Estimates, from a fitted model

Right, the ML-estimated work function Φ of Ga3Eu5 is 2.9 eV.